Estimated by a model fitted to DFT

1. Ti₃O (0001)/Cu₃Al (100): ML-r²SCAN+rVV10 interfacial work of separation 3.98 J/m^2
2. Pm-3m LaPd3(110) on Im-3m V(110): ML-r²SCAN+rVV10 interfacial work of separation 4.16 J/m^2
3. Au (110)/Nb₅Te₄ (110): ML-r²SCAN+rVV10 interfacial work of separation 1.33 J/m^2
4. I4/mcm W5Si3(100) on P213 RuGe(100): ML-r²SCAN+rVV10 (remark: this method failed a lab check: work of separation) interfacial work of separation 3.38 J/m^2
5. K₂PtS₂ (001)/cubic GeTe (111): ML-r²SCAN+rVV10 interfacial work of separation 0.33 J/m^2
6. TaON (100)/MnS (100): ML-r²SCAN+rVV10 interfacial work of separation 1.22 J/m^2
7. Li (100)/GaGeTe (0001): ML-r²SCAN+rVV10 (remark: this method failed a lab check: work of separation) interfacial work of separation 1.5 J/m^2
8. Co₂Al₉ (001)/NiAs (10-10): ML-r²SCAN+rVV10 interfacial work of separation 2.09 J/m^2